Surrogate-model predictions

Crystal & Functional & Remark & Result \\
\hline
R-3m Y2C(10-14) on Pm-3m CsAu(110) & ML-predicted r²SCAN+rVV10 & this method failed a lab check: work of separation & work of separation (WoS) 1.09 J m⁻² \\
Pb (001) on top of CaTiO3 (001) & ML-predicted r²SCAN+rVV10 & this method failed a lab check: a work of adhesion's change between two substrates & interfacial cleavage energy 0.4 J m⁻² \\